Ag(110)/ZrNCl monolayer / ML-r2SCAN+rVV10 / work of separation without relaxation: 0.47 J/m^2
Ta₂O₅(111)/Nb(110) interface / ML-r2SCAN+rVV10 with HSE06 band edges / n-type barrier height: 0.66 eV